Note: every value here is a machine-learned estimate of the named method's result; none was calculated or measured. Some random noise has been added.

For vanadium incorporated on the Ge sublattice neighboring Ni incorporated on the Si sublattice in zinc-blende SiGe (ordered alloy), ML-estimated HSE06 gives the E_bind for neutral pair from neutral constituents (> 0 is attractive) as 2.0 eV.
Within the ML-estimated HSE06 approximation, the binding energy (positive if they attract) (between neutral defects) for the Nb(Si)–Li(Ge) complex in zinc-blende Si0.5Ge0.5 (an ordered alloy) takes the value 3.2 eV.
In the ML-estimated HSE06 description of interstitial Cl held at the dopant-decorated vacancy CV in elemental silicon (Si), the interstitial trapping energy (energy before capture minus energy after, neutral charge states throughout) is 4.5 eV.
The Eb (positive means attraction) for neutral defects for the Ni–P complex (Ni_Si–P_Ge) in zinc-blende Si0.5Ge0.5 (#216, atomically ordered alloy), according to ML-estimated HSE06, is about 2.0 eV.
The entry for the defect in α-germanium made by adding interstitial N to the P3V complex records the ML-estimated HSE06 interstitial binding energy (relative to the existing neutral cluster and a distant neutral interstitial, positive if bound) as 2.4 eV.
ML-estimated HSE06 puts the interstitial detachment energy (cost of moving the added interstitial far from the cluster, all species neutral) for Pd at an interstitial site attached to the TeV cluster in silicon at about 3.79 eV.
The ML-estimated HSE06 result for the pair binding energy (neutral pair from neutral constituents, positive if bound) of the Nᵢ–Br_{Si} complex in Si-I is 1.75 eV.
If ML-estimated HSE06 is used for an Ag interstitial next to a Fe interstitial in zincblende SiGe (F-43m, an ordered alloy), the resulting binding energy Eb (neutral defects, energy released on pairing) is 0.7 eV.
What does ML-estimated HSE06 give for the binding energy (positive if they attract) (between neutral defects) of a Mo(Si)-Zr(i) pair in Si-I? 2.3 eV.
The ML-estimated HSE06 value of the total cluster binding energy for the dopant-decorated vacancy BP2V in Si-I (remark: all defects neutral) is about 4.2 eV.
Going by ML-estimated HSE06, the interstitial trapping energy for a vacant site bordered by two Zn in substitutional positions in Ge with interstitial Ru attached (remark: all defects neutral) should be about 2.3 eV.
Modelling Br on Ge's site next to interstitial H in zinc-blende SiGe (F-43m, an ordered alloy) with ML-estimated HSE06, one finds that the Eb (neutral defects, energy released on pairing) is about 2.19 eV.
Within ML-estimated HSE06, the complex binding energy (neutral defects, positive means attraction) for the P<sub>Ge</sub>–Li<sub>i</sub> complex in diamond-cubic Ge (Fd-3m, No. 227) comes to 0.49 eV.
